Surrogate-model predictions

4H-SiC, one S atom in place of a host C atom next to the Cd_C substitutional defect
functional: surrogate HSE06
binding energy of the pair in charge state +2: 0.43 eV

wurtzite ZnO, P on Zn's site next to Si on Zn's site
functional: estimated HSE06
remark: shallow levels aren't counted
transition level above valence band (+5/+3): 1.1 eV

α-Al2O3, Zn_Al-Li_i pair
functional: estimated HSE06
energy lowering upon pairing, Zn_Al(-1) + Li_i(-1) → Zn_Al–Li_i(-2): 0.39 eV

rutile GeO2 (space group P42/mnm), vacancy on the Ge sublattice with one In atom in place of a host Ge atom as its nearest neighbour
functional: surrogate HSE06
complex binding energy, In_Ge(0) + v_Ge(0) → In_Ge–v_Ge(0): 1.26 eV

anatase TiO2, Nb at a site normally held by Ti and substitutional Mg on the Ti site side by side
functional: ML-HSE06
remark: shallow levels aren't counted
position of the +1/-1 level above the VBM: 1.07 eV

HfZrO4 (space group Pc), lanthanum in place of one hafnium atom next to an extra, interstitial copper atom, an ordered alloy
functional: estimated HSE06
binding energy in the neutral charge state: 4.58 eV

wurtzite GaN, Ga on N's site next to interstitial F
functional: ML-HSE06
complex binding energy with E_F at the valence band's top: 2.02 eV

zircon, ZrSiO4, Br on O's site next to Y on Zr's site
functional: ML-predicted HSE06
remark: shallow levels aren't counted
+2/+1 level, VBM-referenced: 0.19 eV

zinc-blende GaAs (space group F-43m), complex of C replacing a Ga atom and a Na atom at an interstitial site
functional: surrogate HSE06
remark: shallow levels aren't counted
transition level above valence band (+2/0): 0.81 eV

quartz (SiO2) (space group P3221), tin replacing a silicon atom paired with substitutional zinc on the silicon sublattice
functional: ML-estimated HSE06
remark: shallow levels aren't counted
0/-1 level, VBM-referenced: 2.03 eV

wurtzite AlN (space group P63mc), nearest-neighbour configuration of Sn occupying one Al site and substitutional Ca on the Al site
functional: estimated HSE06
binding energy (Fermi level at mid-gap): 0.53 eV

monoclinic HfO2, Fe on Hf's site next to Sr on Hf's site
functional: surrogate HSE06
binding energy of the +1 complex: 0.71 eV